Values estimated by a neural network for known or invented materials:

With ML-r2SCAN+rVV10, we obtain for a film of Al (001) on Sc-terminated ScB2 (0001) (aluminium diboride structure) (remark: this method failed a lab check) an ideal work of separation of 3.00 J m⁻². With ML-r2SCAN+rVV10, we obtain for a film of Ag (001) on V2C (110) (ζ-Fe2N structure) (remark: this method failed a lab check) an ideal work of separation of 2.57 J m⁻². Calculations on a film of Pb (111) on OsO2 (110) (rutile structure) with ML-r2SCAN+rVV10 (remark: this method failed a lab check) yield an ideal work of separation of 1.54 J m⁻². With ML-r2SCAN+rVV10, we obtain for a film of Pd (001) on Nb2C (01−11) (anti-CdI2 structure) (remark: this method failed a lab check) an ideal work of separation of 4.40 J m⁻². Calculations on a film of Ca (111) on TiSi (110) (FeB structure) with ML-r2SCAN+rVV10 (remark: this method failed a lab check) yield an ideal work of separation of 1.78 J m⁻². Calculations on a film of Tl (0001) on NbB (111) (CrB structure) with ML-r2SCAN+rVV10 (remark: this method failed a lab check) yield an ideal work of separation of 1.69 J m⁻². With ML-r2SCAN+rVV10, we obtain for a film of Ir (001) on MoC (10−11) (tungsten carbide structure) (remark: this method failed a lab check) an ideal work of separation of 5.18 J m⁻². Calculations on a film of Sn (100) on ZrO2 (001) (baddeleyite structure) with ML-r2SCAN+rVV10 (remark: this method failed a lab check) yield an ideal work of separation of 0.62 J m⁻². With ML-r2SCAN+rVV10, we obtain for a film of Ce (111) on LiNbO3 (11−20) (lithium niobate structure) (remark: this method failed a lab check) an ideal work of separation of 2.22 J m⁻². With ML-r2SCAN+rVV10, we obtain for a film of Mo (110) on MoO2 (100) (tugarinovite structure) (remark: this method failed a lab check) an ideal work of separation of 2.76 J m⁻². Calculations on a film of Sn (100) on YTaO4 (−111) (M′-fergusonite structure) with ML-r2SCAN+rVV10 (remark: this method failed a lab check) yield an ideal work of separation of 0.44 J m⁻². Calculations on a film of Pb (111) on CaSnO3 (001) (orthorhombic perovskite structure) with ML-r2SCAN+rVV10 (remark: this method failed a lab check) yield an ideal work of separation of 0.73 J m⁻².